{"compound": "PdSn4/GaN(10-10) interface", "method": "ML-r2SCAN with HSE06 band edges", "remark": "this method failed a lab check", "electron barrier [eV]": 1.1}
{"compound": "WIr3/O-terminated diamond(001) interface", "method": "ML-r2SCAN with HSE06 band edges", "remark": "this method failed a lab check", "electron barrier [eV]": 3.3}
{"compound": "VGe2 on c-BN(001)", "method": "ML-r2SCAN with HSE06 band edges", "remark": "this method failed a lab check", "electron barrier [eV]": 3.1}
{"compound": "V3Pd/AlGaN2(0001) interface", "method": "ML-r2SCAN with HSE06 band edges", "remark": "this method failed a lab check", "electron barrier [eV]": 0.8}
{"compound": "Hf3Ge2 on ZnO(0001)", "method": "ML-r2SCAN with HSE06 band edges", "remark": "this method failed a lab check", "electron barrier [eV]": -0.7}
{"compound": "RuGa on ZnS(001)", "method": "ML-r2SCAN with HSE06 band edges", "remark": "this method failed a lab check", "electron barrier [eV]": 1.4}
{"compound": "TaB/InAlAs2(001) interface", "method": "ML-r2SCAN with HSE06 band edges", "remark": "this method failed a lab check", "electron barrier [eV]": 0.7}
{"compound": "YB2/AlN(000-1) interface", "method": "ML-r2SCAN with HSE06 band edges", "remark": "this method failed a lab check", "electron barrier [eV]": 1.2}
{"compound": "YRh5 on Si(110), with segregated Se", "method": "ML-r2SCAN with HSE06 band edges", "remark": "this method failed a lab check", "electron barrier [eV]": 0.5}
{"compound": "ScB2 on Ga2AsP(001)", "method": "ML-r2SCAN with HSE06 band edges", "remark": "this method failed a lab check", "electron barrier [eV]": 0.8}
{"compound": "Ca2N on Si(001), with segregated C", "method": "ML-r2SCAN with HSE06 band edges", "remark": "this method failed a lab check", "electron barrier [eV]": 0.5}
{"compound": "ScIr2 on 6H-SiC(0001)", "method": "ML-r2SCAN with HSE06 band edges", "remark": "this method failed a lab check", "electron barrier [eV]": 1.2}
{"compound": "La2Sn5/InP(001) interface", "method": "ML-r2SCAN with HSE06 band edges", "remark": "this method failed a lab check", "electron barrier [eV]": 0.1}
{"compound": "Hf2Ga3/6H-SiC(0001) interface", "method": "ML-r2SCAN with HSE06 band edges", "remark": "this method failed a lab check", "electron barrier [eV]": 0.7}
{"compound": "Pd/Si(111) interface", "method": "ML-r2SCAN with HSE06 band edges", "remark": "this method failed a lab check", "electron barrier [eV]": 0.6}
{"compound": "Cr3Ga/β-Ga2O3(-201) interface", "method": "ML-r2SCAN with HSE06 band edges", "remark": "this method failed a lab check", "electron barrier [eV]": 0.4}
{"compound": "ScZn/GaAs(001) interface", "method": "ML-r2SCAN with HSE06 band edges", "remark": "this method failed a lab check", "electron barrier [eV]": 0.3}
{"compound": "LuSi on diamond(111)", "method": "ML-r2SCAN with HSE06 band edges", "remark": "this method failed a lab check", "electron barrier [eV]": 4.2}
{"compound": "VN/GaAs(110) interface", "method": "ML-r2SCAN with HSE06 band edges", "remark": "this method failed a lab check", "electron barrier [eV]": 0.7}
{"compound": "RhSn2/GaN(0001) interface", "method": "ML-r2SCAN with HSE06 band edges", "remark": "this method failed a lab check", "electron barrier [eV]": 0.8}
{"compound": "Zr2Ag/AlP(001) interface", "method": "ML-r2SCAN with HSE06 band edges", "remark": "this method failed a lab check", "electron barrier [eV]": 0.4}
{"compound": "HfOs on AlGaN2(0001)", "method": "ML-r2SCAN with HSE06 band edges", "remark": "this method failed a lab check", "electron barrier [eV]": 1.2}
{"compound": "Hf5Sn3 on ZnTe(001)", "method": "ML-r2SCAN with HSE06 band edges", "remark": "this method failed a lab check", "electron barrier [eV]": 1.2}
{"compound": "Pd5In3/AlN(000-1) interface", "method": "ML-r2SCAN with HSE06 band edges", "remark": "this method failed a lab check", "electron barrier [eV]": 3.8}